# Surrogate-model predictions for materials that may not exist

| compound | symmetry | system | theory | remark | result |
|---|---|---|---|---|---|
| MoP2(111) [Cmc21] on top of MoP(10-11) [P-6m2] | - | - | ML-r2SCAN+rVV10 | this method failed a lab check | work of separation 3.36 J/m² |
| GaSb | P63mc | neutral Va_Sb defect, Sb-rich limit | ML-r2SCAN+rVV10 | - | formation energy 3.02 eV |